# Approximate values from a learned model for known or invented materials

ML-r2SCAN predicts that CoZr on amorphous HfO2 with 7 O/nm² between them (remark: a learned potential made the glass) has an unrelaxed W_sep of 3.32 J m⁻².